Surrogate-model predictions

{"formula": "monoclinic HfO2", "sg": "P21/c", "case": "Ag_Hf-Ti_Hf complex", "xc": "surrogate HSE06", "remark": "shallow levels aren't counted", "thermodynamic -3/-4 level above the valence band [eV]": 4.57}
{"formula": "wurtzite GaN", "sg": "P63mc", "case": "missing Ga atom beside Li on the Ga site", "xc": "surrogate HSE06", "remark": "shallow levels aren't counted", "ε(0/-1) − E_V [eV]": 1.27}